Formula & Method & Result \\
\hline
CsH(111) (Fm-3m)/Nb2O5(100) (C2/c) heterostructure & ML-r²SCAN+rVV10 with HSE06 band edges & VBO (CsH − Nb2O5) 3.74 eV \\
K2Pt(110) (Fm-3m)/In4Sn3O12(001) (P-1) heterostructure & ML-r²SCAN+rVV10 with HSE06 band edges & VBO (K2Pt − In4Sn3O12) 2.21 eV \\
KMgF3(100) (Pm-3m)/Sb2TeSe2(0001) (R3m) heterostructure & ML-r²SCAN+rVV10 with HSE06 band edges & VBO (KMgF3 − Sb2TeSe2) -4.11 eV \\
InSb(100) (F-43m)/WS2(0001) (P6_3/mmc) heterostructure & ML-r²SCAN+rVV10 with HSE06 band edges & VBO (InSb − WS2) 1.09 eV \\
RbH(100) (Fm-3m)/Cu2ZnSnS4(100) (I-4) heterostructure & ML-r²SCAN+rVV10 with HSE06 band edges & VBO (RbH − Cu2ZnSnS4) 0.96 eV \\
LiH(100) (Fm-3m)/InF3(01-12) (R-3c) heterostructure & ML-r²SCAN+rVV10 with HSE06 band edges & VBO (LiH − InF3) 5.31 eV \\
CeO2(110) (Fm-3m)/InP(110) (F-43m) heterostructure & ML-r²SCAN+rVV10 with HSE06 band edges & VBO (CeO2 − InP) -2.29 eV \\
Fm-3m CdF2(111) on P-4m2 AlGaAs2(100) [zincblende (110)] & ML-r²SCAN+rVV10 with HSE06 band edges & VBO (CdF2 − AlGaAs2) -4.67 eV \\